Predictions of a model fitted to DFT for known or invented materials (not simulated directly):

When tetragonal CaTe5Zn4 [I-4] is calculated with ML-r2SCAN+rVV10, the electron effective mass is 0.18 electron masses.
When triclinic Ca4N4Si [P-1] is calculated with ML-DFT (r2SCAN), the bulk modulus is 99 GPa.
When rhombohedral NiO3Zr [R3c] is calculated with ML-r2SCAN+U, the shear modulus is 81 GPa.
We ran ML-hybrid DFT (HSE06) on tetragonal AgBaF4 [I4/mcm] and found that its electronic permittivity is 2.5.
We ran ML-DFT (r2SCAN) on orthorhombic Al6In5O18Sc [Pmc2_1] (at 300 K) and found that its isotopically pure lattice thermal conductivity is 6 W/(m K).
We ran ML-hybrid DFT (HSE06) on tetragonal Cu2MnNiO4 [P-4] and found that its electronic permittivity is 5.5.
We ran ML-hybrid DFT (HSE06) on monoclinic Al6F12S2Se [P2_1] and found that its estimated band gap is 4.5 eV.
When a cubic La2Zr2O7(110)/cubic HfO2(110) junction is calculated with ML-r2SCAN+rVV10 with HSE06 band edges, the valence offset (film less substrate) is -0.6 eV.
When tetragonal Be2Cu5Ir3ScY [P-4m2] is calculated with ML-r2SCAN, quasi-harmonic to first order, the mean linear thermal expansion at 300 K by r2SCAN is 11 10⁻⁶/K.
When trigonal KNaO4S [P3m1] is calculated with ML-HSE06+D3, the estimated band gap is 7.1 eV.
We ran ML-DFT (r2SCAN) on the (11-20) rhombohedral FeNi3Zr2 surface [R-3m] and found that its surface energy is 2.3 J/m².
We ran ML-r2SCAN+U on tetragonal F8Ni2Zr [P4_2/mnm] and found that its hole mass is 16 m_e.